Machine-learning estimates, not calculations

| formula | case | method | result |
|---|---|---|---|
| monoclinic zirconium(IV) oxide | As–N complex (As_Zr–N_O) | ML-estimated HSE | binding energy (positive if they attract) (As_Zr(+1) + N_O(-1) → As_Zr–N_O(0)) 1.08 eV |
| ferroelectric orthorhombic hafnium(IV) oxide | Zr–Co complex (Zr_Hf–Coᵢ) | ML-HSE | binding energy (positive if they attract) (Zr_Hf(0) + Co_i(+1) → Zr_Hf–Co_i(+1)) 0.03 eV |